Estimated by a model fitted to DFT

Calculations on the Cl_C-Bi_C associate in 3C-SiC [F-43m] with ML-HSE06 (remark: shallow levels aren't counted) yield a transition level ε(3+/4+) measured from the VBM of 0.88 eV.
Calculations on interstitial vanadium diffusion in wurtzite AlN [P6_3mc] (q=+1) with estimated r2SCAN yield a migration barrier of 2.49 eV.
With ML-HSE06, we obtain for the Mg_Al-Be_Al associate in corundum (Al2O3) (remark: shallow levels aren't counted) a transition level ε(0/1+) measured from the VBM of 0.69 eV.
With estimated HSE06, we obtain for As on O's site next to Be on In's site in bixbyite In2O3 [Ia-3] (remark: shallow levels aren't counted) a transition level ε(4+/5+) measured from the VBM of 0.51 eV.